A fitted model's guesses for possibly hypothetical materials (not first-principles results).

At the ML-r2SCAN+rVV10 with HSE06 band edges level, the Y(0001)/SnSe2 monolayer junction (remark: this method failed a lab check) shows an electron barrier height of 0.27 eV.
At the ML-r2SCAN+rVV10 level, C3H6N10O2 (Pc, no. 7) shows a formation energy of 0.01 eV per atom.
At the ML-r2SCAN level, Hf3Si2 on F-terminated diamond(111) shows an interface energy E_int of -3.76 J m-2.
At the ML-r2SCAN level, ZrIn2Mo4Ir8Se24 (P3m1) shows a bulk modulus of 64 GPa.
At the ML-r2SCAN+rVV10 with HSE06 band edges level, P63/mmc Ru(0001) on R-3c Ga2O3(01-12) (remark: this method failed a lab check) shows an electron barrier height of 1.31 eV.
At the ML-r2SCAN level, crystalline MoAlC2/Al2O3, with 4.5 interfacial O atoms per nm² (remark: a learned potential made the glass) shows a rigid work of separation of 2.42 J m-2.
According to ML-r2SCANh, MgZnY4Ge2N8 (P1, no. 1) has a formation energy of -1.13 eV per atom.
According to ML-r2SCAN+rVV10, quasi-harmonic to first order, TiONH (C2/m, no. 12) has an α_V/3 at 300 K (r2SCAN) of 9.3 ×10⁻⁶ K⁻¹.
According to ML-r2SCAN, TaNb6Mo (Cmmm, no. 65) has a shear modulus of 34.2 GPa.
At the ML-PBEsol+U level, Sr2Mn7Fe3SnO24 (P-1, no. 2) shows a static k value of 17.5.
At the ML-r2SCAN+U level, Au7CrF12 (R-3, no. 148) shows a bulk modulus of 39.1 GPa.
At the ML-r2SCAN+D3 level, non-crystalline gallium-arsenic-tellurium (34 at.% Ga, 10 at.% As and 56 at.% Te) (remark: a learned potential made the glass) shows an energy of formation per atom of -0.21 eV per atom.